ML-r²SCAN gives a dilute Sc solute in bcc Nb a solution enthalpy referenced to the pure solute element of 0.56 eV.
ML-r²SCAN gives the (111) Cu3ScY2 surface (space group P4/mmm, #123) a surface energy σ of 1.31 J/m2.
ML-r²SCAN predicts that the neutral V_{Cu} defect in RhPt2Cu (space group P4/mmm, #123) (Cu-rich) has an E_form of 1.16 eV.
ML-r²SCAN predicts that MgLiSi3As5 (space group Pna2_1, #33) has an electron band mass of 0.51 m₀.
ML-r2SCAN+rVV10 predicts that the (0001) Ga4Cd3Be2Sb4S5 surface (space group R32, #155) has a surface energy σ of 0.60 J/m2.
ML-HSE06 predicts that amorphous 75.8SiO2–16.1La2O3–8.1Ta2O5 (mol%) (remark: a learned potential made the glass) has an estimated bandgap with tail states of 5.52 eV.
ML-r²SCAN predicts that the (01-11) RbCsSeO3 surface (space group P-3m1, #164) has a surface energy σ of 0.22 J/m2.
ML-r2SCAN+rVV10 with HSE06 band edges gives a boron arsenide (110) (F-43m)/calcium pyroniobate (110) (Fd-3m) heterostructure a valence band lineup (BAs measured from Ca2Nb2O7) of 1.88 eV.
ML-r2SCAN+rVV10 gives the antimony(0001)/Sr-ended orthorhombic perovskite-type strontium hafnate (010) interface (remark: this method failed a lab check) an interfacial cleavage energy of 0.36 J/m2.
ML-HSE06 predicts that CsHfAsS (space group Pnnm) has an estimated energy band gap of 0.43 eV.
ML-r2SCAN with HSE06 band edges predicts that the Co_{Ag} defect in BiAg5S4 (space group Immm, #71) (in the growth that favours it most) (remark: further charges may be stable) has a defect formation energy at mid-gap of 0.67 eV.
ML-r²SCAN predicts that the (100) HfCa5N4F2 surface (space group Amm2, #38) (from the bulk band edges) has a valence band maximum below the vacuum level of 2.58 eV.
ML-r²SCAN predicts that K3BeCr3SnS9 (space group C2) has an ε_s of 9.7.
ML-r²SCAN gives Nb3Ir on diamond(110) a specific interfacial energy of 3.85 J/m2.
ML-r2SCAN with HSE06 band edges gives scandium diboride deposited on aluminum nitride (000-1) (remark: this method failed a lab check) a Schottky barrier Φ_n of 0.42 eV.
ML-HSE06 predicts that amorphous Ge40Ga16S44 (remark: a learned potential made the glass) has an estimated E_g (without band tails) of 1.95 eV.
ML-r²SCAN gives the (01-12) Co8WZr3 surface (space group R3m, #160) a surface energy σ of 2.51 J/m2.
ML-r2SCAN+rVV10 with HSE06 band edges gives the Mg_{Na} defect in HfScNaSe4 (space group P2_1/m, #11) (in the growth that favours it most) (remark: further charges may be stable) a defect formation energy at mid-gap of -0.04 eV.
ML-HSE06 gives Rh16Bi3HgAgIn3 (space group P4mm, #99) an estimated energy band gap of 0.00 eV.
ML-r²SCAN gives RbFe(PO4)F (space group C2/c) an ε_s of 10.4.
ML-PBEsol gives the (110) GaZn4Au2 surface (space group C2/m, #12) a surface energy σ of 0.87 J/m2.
ML-r2SCAN+rVV10 with HSE06 band edges gives a Na3OCl(110) (Pm-3m)/aluminum phosphide (110) (F-43m) heterostructure a valence band lineup (Na3OCl measured from AlP) of 0.65 eV.
ML-r2SCAN+rVV10 gives amorphous 62SiO2–38ZnO (mol%) (remark: a learned potential made the glass) a Young modulus of 65 GPa.
ML-r²SCAN gives Tl in Cu at 750 K a grain boundary segregation free energy of -0.73 eV.
ML-r²SCAN gives UNa2SeO7 (space group Ama2, #40) a shear modulus G of 30.6 GPa.
ML-r²SCAN gives pentamolybdenum trisilicide deposited on germanium(100) a specific interfacial energy of 1.53 J/m2.
ML-DD-RSH-CAM gives Cs on Ba's site in BaGeO3 (space group C2/c) (remark: further charges may be stable) an acceptor ionization energy (-1/0) of 2.64 eV.
ML-r²SCAN gives Sr4SiSe2 (space group P6_3/mmc, #194) (remark: without LO-TO splitting) a highest Γ-point phonon frequency of 235 cm-1.
ML-r2SCAN+rVV10 predicts that amorphous Si53Al19Y18Zr10 oxynitride with 12% N (remark: a learned potential made the glass) has a Young modulus of 105 GPa.
ML-r²SCAN gives a neutral Sn vacancy in La2Si9NiSn2Ge4 (space group P23) (Sn-rich) an E_form of 1.44 eV.
ML-r²SCAN predicts that CaPt3Al4O12 (space group Im-3) has a bare plasma frequency ω_pl of 1.53 eV.
ML-r2SCAN+rVV10 with HSE06 band edges predicts that Co2FeGa(100) (Fm-3m) on an AlGaN2(010) (Pmc2_1) [wurtzite (10-10)] substrate (remark: this method failed a lab check) has a Schottky barrier Φ_n of 2.16 eV.